Crystal  Space group  Theory  DOS at E<sub>F</sub> with SOC [per eV per atom]
AuNbSe4  P63/mmc  ML-r2SCAN+rVV10  0.335